- LiAgCdSiS4 (I-4): ML-r²SCAN and r²SCAN+rVV10 ion-clamped dielectric constant 5.1